{"compound": "Au2PdAl6", "space_group": "P4/mbm", "method": "ML-DFT (r2SCAN)", "ε_2^inter(0.75 eV)": 50.3}
{"compound": "C13H12P2", "space_group": "P21212", "method": "ML-r²SCAN + spin-orbit coupling", "spin-splitting parameter α of the valence band [eV Å]": 0.0734}
{"compound": "InZn3Au4La2", "space_group": "P-4m2", "method": "ML-DFT (r2SCAN)", "ε_2^inter(0.75 eV)": 58}
{"compound": "GaCl3", "space_group": "Im-3", "method": "ML-DFT (r2SCAN)", "F_vib(298 K) [meV atom⁻¹]": -19}
{"compound": "Nb4GeMo5", "space_group": "Pmmn", "method": "ML-DFT (r2SCAN)", "reflectance at a wavelength of 633 nm [%]": 60.8}
{"compound": "Mo2Te3P2", "space_group": "P4/mmm", "method": "ML-r²SCAN+rVV10", "crystal density [g/cm3]": 6.69}
{"compound": "Fe3Au3MgAs4", "space_group": "P-6m2", "method": "ML-DFT (r2SCAN)", "spin polarization at the Fermi level [%]": -11}
{"compound": "Ni2Eu2Ge", "space_group": "C2/c", "system": "(010) facet", "method": "ML-DFT (r2SCAN)", "direction-averaged surface stress (tensile positive) [N/m]": 1.09}
{"compound": "MoNa5O5", "space_group": "C2/m", "method": "ML-r²SCAN+U", "E(next same-spin CB) − E(lowest CB) [eV]": 0.13}
{"compound": "Ca3Pt2Ga3", "space_group": "Cmcm", "method": "ML-DFT (r2SCAN)", "ε_2^inter(1.5 eV)": 17.8}
{"compound": "Cu7Sc2", "space_group": "Fmmm", "method": "ML-DFT (r2SCAN)", "saturation magnetic polarisation J_s [T]": 0.048}
{"compound": "MgSnF6", "space_group": "R-3", "method": "ML-DFT (r2SCAN)", "bulk modulus (K) [GPa]": 20}
{"compound": "OsAl2(001)/CuGaO2(01-12) heterointerface", "method": "ML-r²SCAN+rVV10 with HSE06 band edges", "conduction band discontinuity ΔE_c (positive if higher in the film) [eV]": -0.22}
{"compound": "glassy P-Hf-W-O-N (cation ratio P:Hf:W = 44:43:13, N/(N+O) = 0.37)", "method": "ML-r²SCAN+rVV10", "remark": "a learned potential made the glass", "average coordination number of the cations": 4.98}
{"compound": "RhIrGaCd4Ca", "space_group": "P3m1", "method": "ML-DFT (r2SCAN)", "volume-normalized absorption cross section of a small nanosphere in water (400–700 nm) [μm²/μm³]": 19.6}
{"compound": "ZrY2B6", "space_group": "P6/mmm", "method": "ML-DFT (r2SCAN)", "N(E_F) [per eV per atom]": 0.254}
{"compound": "ZnCuOF2", "space_group": "P2/m", "method": "ML-DFT (r2SCAN)", "cohesion energy [eV atom⁻¹]": 3.79}
{"compound": "ordered Mo2Si0.5Ge0.5C", "space_group": "P-6m2", "method": "ML-DFT (r2SCAN)", "dip reflectance [%]": 43.5}
{"compound": "PdZr2Sb", "space_group": "F-43m", "method": "ML-DFT (r2SCAN)", "shear wave velocity [km s⁻¹]": 1.97}
{"compound": "ScMgGdO4", "space_group": "Pnma", "method": "ML-DFT (r2SCAN)", "sum of infrared (IR) band intensities [km/mol]": 6124}
{"compound": "Fm-3m PbSe(110) on Fm-3m GeTe(100)", "method": "ML-r²SCAN+rVV10 with HSE06 band edges", "conduction band discontinuity ΔE_c (positive if higher in the film) [eV]": -0.63}
{"compound": "Y2RbCsSe4", "space_group": "P-6m2", "method": "ML-r²SCAN+rVV10 and r²SCAN", "sum of infrared (IR) band intensities [km/mol]": 1728}
{"compound": "CrAlMgO4 spinel", "space_group": "Imma", "method": "ML-DFT (r2SCAN)", "energy gain of the FM state over the most stable alternative spin configuration [meV per magnetic atom]": -23}
{"compound": "Rh4CoAs5", "space_group": "P4/mmm", "method": "ML-DFT (r2SCAN)", "resistivity–mean free path product along the worst axis [×10⁻¹⁶ Ω m²]": 22.6}
{"compound": "Ag3YSc2Te6", "space_group": "C2/m", "method": "ML-r²SCAN shifted to the HSE06 gap + spin-orbit coupling", "589 nm refractive index": 4.29}
{"compound": "BiYCa2O6", "space_group": "R-3", "method": "ML-DFT (r2SCAN)", "predicted direct band gap with SOC [eV]": 3.13}
{"compound": "In3Si6Ni3PtAu", "space_group": "Pm", "method": "ML-DFT (r2SCAN)", "bulk modulus (K) [GPa]": 127}
{"compound": "KNa3Ca4H24Ir4", "space_group": "Pm", "method": "ML-DFT (r2SCAN)", "α_el [Å³ per formula unit]": 43.0}
{"compound": "RbV3O12S2", "space_group": "P63", "method": "ML-DFT (r2SCAN)", "minimum lattice thermal conductivity κ_min [W/m-K]": 1.05}
{"compound": "Bi2Ca3Sb2AsBr15", "space_group": "P-1", "method": "ML-r²SCAN+rVV10 shifted to the HSE06 gap", "long-wavelength refractive index": 2.27}
{"compound": "AgScTeS", "space_group": "P21", "method": "ML-r²SCAN+rVV10", "DOS effective mass m*_DOS (holes) [m₀]": 0.57}
{"compound": "PdFeAu6", "space_group": "P4/mmm", "method": "ML-DFT (r2SCAN)", "C33 [GPa]": 177}